Rough figures, taken from calculations and perturbed at random.

For interstitial Hf (Hfᵢ) diffusion in rhombohedral yttrium oxide fluoride (R3̄m, +2 charge state, unpaired electrons: 2) (remark: If the spin changes on the way, to 0 unpaired electrons, the barrier in r2SCAN could be as low as 3.91 eV), the energy barrier for migration within the (0 0 1) plane at the approximate hybrid DFT (HSE06) level of theory is 3.98 eV.
System: the Se_Ge substitutional defect with 1 Ti, 2 Ge and 1 Si nearest neighbors at site 3 in plane 1 of Si₀.₅Ge₀.₅/a-Ti₀.₃₃(Si,Ge)0.67 interface sample 2; functional: approximate r2SCAN (VASP, relaxed); energy of segregation from the bulk: about -1.5 eV.
We report the approximate hybrid DFT (HSE06) metastable double donor level (2+/+) below E_c for the Oᵢ–W(In) center in indium gallium zinc oxide (P2/m, modeled as an ordered alloy) as 1.52 eV.
Within the approximate DFT (r2SCAN) approximation, the 3D migration barrier for interstitial B (Bᵢ) diffusion in bixbyite diindium trioxide (Ia3̄, +3 charge state) takes the value about 1.68 eV.
If approximate r2SCAN+rVV10 with HSE06 band edges is used for the CdZnTe₂(001) [zincblende (100)]/Mg₃Nb₆O₁₁(011̄2) heterointerface, the resulting ΔE_c (CdZnTe₂ relative to Mg₃Nb₆O₁₁) is about -0.05 eV.
